Estimates, from a fitted model

Columns: ML-estimated atomic volume [Å³]; ML-estimated Vickers hardness [GPa]; ML-estimated Debye temperature [K]; ML-estimated bulk modulus [GPa]
Ta3SbO9 | 12.7 8 390 130
Li2CaCrF7 | 11.6 3.4 480 63
H10PdC3N2Br2O (No. 14) | 11.4 1.2 230 13.8
Sb2B8O15 | 11.8 6.1 390 31.0
C6IrLiN6Rb2 | 18.3 1.8 220 23.7
NiH4C6N2Cl1.9F0.1 | 12.9 2.5 290 16.2
BrCl2H5Hf11 | 16.6 5.3 260 109
Cs2Sr0.43Hg5.57S7 | 28 0.9 150 35.5